| Formula | Symmetry | System | Functional | Remark | IP [eV] |
|---|---|---|---|---|---|
| SrZn₂WN₄ | I4̄2m, no. 121 | (103) surface plane, from the bulk band edges | ML-HSE | - | 4.78 |
| BiRuO₄ | Pm3̄m, no. 221 | (111) surface plane, from the bulk band edges | ML-r²SCAN+U | - | 5.99 |
| HgZnS₂ | R3m, no. 160 | (112̄0) surface plane, from the bulk band edges | ML-HSE | - | 6.20 |
| C₁₂H₂₂CaO₁₄ | C2, no. 5 | (100) surface plane, from the bulk band edges | ML-r²SCAN | - | 6.25 |
| HfSiO₄ | Cmmm, no. 65 | (010) surface plane, from the bulk band edges | ML-r²SCAN | - | 7.61 |
| Sr₂Pt₃O₈ | R3̄m, no. 166 | (112̄0) surface plane, from the bulk band edges | ML-HSE | - | 5.42 |
| C₃₀H₂₈Ni₂N₆O₁₀ | P1̄, no. 2 | (001) surface plane, from the bulk band edges | ML-HSE | - | 6.03 |
| Cu2CdSnTeS3 | Cm | (010) surface, from the bulk band edges | ML-r²SCAN | - | 5.42 |
| Sr₃SeS₂ | P2₁/m, no. 11 | (102̄) surface plane, from the bulk band edges | ML-r²SCAN+rVV10 | - | 4.71 |
| SrZnTe₂ | I4̄, no. 82 | (001) surface plane, from the bulk band edges | ML-HSE | - | 5.64 |
| Ca₆VN₅ | P6₃/mcm, no. 193 | (101̄1) surface plane, from the bulk band edges | ML-HSE | - | 2.70 |
| Li₄Mg₃O₅ | R3̄m, no. 166 | (101̄4) surface plane, from the bulk band edges | ML-r²SCAN | - | 4.81 |
| Sr₂TiO₄ | Fddd, no. 70 | (133) surface plane, from the bulk band edges | ML-r²SCAN | - | 6.23 |
| Tb₃O₄F | C2/m, no. 12 | (021) surface plane, from the bulk band edges | ML-HSE | 4f levels left out | 6.95 |
| Ra₃CaPdO₆ | R3̄c, no. 167 | (112̄0) surface plane, from the bulk band edges | ML-HSE | - | 3.90 |
| AlRhO₃ | R3̄, no. 148 | (0001) surface plane, from the bulk band edges | ML-r²SCAN | - | 5.48 |